amorphous S41Y23Ga21In15 oxide
functional: ML-r2SCAN with HSE06's shift
remark: a learned potential made the glass; this method failed a lab check
refractive index (633 nm): 1.743

Sc2Zr2O7 [Fd-3m, cubic], T = 300 K
functional: ML-r2SCAN meta-GGA
lattice component of thermal diffusivity: 0.72 mm²/s

AgV(SO4)2 [C2/m, monoclinic]
functional: ML-r2SCAN+U
vibrational contribution to the free energy at 200 K: 76.1 meV/atom

Na3Sr3Sc3BeBr20 [P1, triclinic]
functional: ML-r2SCAN+rVV10 shifted to the HSE06 gap
predicted absorption onset relative to the band gap: 0.048 eV

cubic BaO(100)/tetragonal BaTiO3(110) junction
functional: ML-r2SCAN+rVV10
interface dipole: -1.14 eV

HfMgAl6 [Amm2, orthorhombic]
functional: ML-r2SCAN meta-GGA
visible light transmission (VLT) through a 10 nm film: 10.7 %

C7H9CuIN [C2/c]
functional: ML-r2SCAN + spin-orbit coupling
spin-splitting parameter α of the valence band: 0.0000 eV Å

BaAgV2Ge [Imm2, orthorhombic]
functional: ML-r2SCAN meta-GGA
longitudinal sound velocity: 3.87 km/s

Sr2Pd3GeBa4 [P-4m2]
functional: ML-r2SCAN meta-GGA
Q_LSP (−ε′/ε″) at 633 nm: 0.10

Zn4Te3Se [F222]
functional: ML-r2SCAN meta-GGA
elastic modulus c11: 86 GPa

SrPdAs [P63/mmc], (0001) surface
functional: ML-r2SCAN meta-GGA
mean in-plane tensile surface stress: -0.20 N/m

SrLuIO6 [P-31c]
functional: ML-HSE06 hybrid DFT
RI: 1.75

Ba2SrGe3PdAu11 [P1, triclinic]
functional: ML-r2SCAN meta-GGA
Q_LSP (−ε′/ε″) at 633 nm: 0.18

SbB4N4 [P-3m1]
functional: ML-r2SCAN meta-GGA
Young's modulus: 145 GPa

Ca5ZrTi4O15 [Cmmm, orthorhombic]
functional: ML-r2SCAN + spin-orbit coupling
conduction band spin splitting parameter α_c: 0.0000 eV Å

K2Sn3PaSe6 [C2/m, monoclinic]
functional: ML-r2SCAN+rVV10 shifted to the HSE06 gap
refractive index in the long-wavelength limit: 2.69